# Estimates from a network trained on simulations

| Compound | Symmetry | Case | Functional | Remark | Result |
|---|---|---|---|---|---|
| Mn2Zr3SnO12 | P-421m | - | ML-r2SCAN+U | - | predicted bandgap energy 1.35 eV |
| Sr2V2O7 | C2/m | Ca on Sr's site | ML-hybrid DFT (HSE06) | further charges may be stable | (0/+) defect level above the top of the valence band 0.78 eV |
| Pd2SeS | P213 | - | ML-r2SCAN, quasi-harmonic to first order | - | α_V/3 at room temperature (r2SCAN) 7.7 ×10⁻⁶ K⁻¹ |
| PdRh2Zn9 | Imm2 | (100)-oriented surface | an ML model of the study of adsorption in HSE06 (starting from r2SCAN's structures) | - | adsorption energy E_ads of CH3 calculated with the HSE06 hybrid functional 0.96 eV |
| tantalum pentoxide (Ta2O5) | C2/m | migration of the O vacancy, ion charge: -2, path: the easiest | ML-r2SCAN on a learned potential's paths | - | migration energy ΔE_m 1.03 eV |
| CuNi(CAu)4 | Cmcm | (010)-oriented surface | ML-RPBE | - | DFT (RPBE) adsorption energy for S* 0.53 eV |
| BaAg2Se2 | I41/amd | - | ML-DD-RSH-CAM with spin-orbit coupling | - | predicted bandgap energy 3.22 eV |
| In0.875Ga0.125As/In0.25Ga0.75As0.5P0.5 on GaAs(001) | - | - | ML-HSE06 + spin-orbit coupling | this method failed a lab check | E_v(In0.875Ga0.125As) - E_v(In0.25Ga0.75As0.5P0.5) 0.50 eV |